# Learned estimates of DFT results (not simulated directly)

- TiBi4Pb3O11 [C2/c]: ML-r2SCAN hole effective mass 2.8 mₑ
- TlPbIF2 [Cmcm]: ML-r2SCAN hole effective mass 0.9 mₑ
- Cs3LaBi2S6 [C2/m]: ML-r2SCAN+rVV10 hole effective mass 1.5 mₑ
- cesium peroxide [Cmcm]: ML-r2SCAN+rVV10 hole effective mass 3.2 mₑ